Task: estimate the ML-hybrid DFT (HSE06) result for a vacancy on the arsenic sublattice in In$_{16}$As$_7$PSe$_{12}$ (P4$_2$/m) (remark: further charges may be stable).
Answer: acceptor level (0/-) above E$_v$ 0.91 eV

Q: What does ML-DFT (r2SCAN) give for Ca2PdAg (Fm-3m)?
A: The bulk modulus B$_0$ is 50.0 GPa.

Q: What does ML-DFT (r2SCAN) give for ZnCo$_4$S$_5$ (I-4m2)?
A: The G-modulus is 34.8 GPa.

Q: What does ML-r2SCAN+rVV10 give for SiSn$_3$O$_5$ (P3$_1$12)?
A: The estimated energy band gap is 1.92 eV.

Q: What does ML-RPBE give for the (0001) surface of Li3Sc2Sn3 (P63/mcm)?
A: The RPBE-calculated hydrogen adsorption energy ΔE_H* is -0.31 eV.

Q: What does ML-hybrid DFT (HSE06) give for carbon incorporated on the nitrogen sublattice in germanium nitride (Fd-3m) (remark: further charges may be stable)?
A: The acceptor level (0/-) above E$_v$ is 1.21 eV.

Q: What does ML-DFT (r2SCAN) give for Al$_3$GaGe$_3$N$_8$ (P-1)?
A: The high-frequency dielectric constant is 4.76.

Q: What does ML-DFT (r2SCAN) give for amorphous Ti64Lu23Zr13 oxide (remark: a learned potential made the glass)?
A: The DC dielectric constant is 24.9.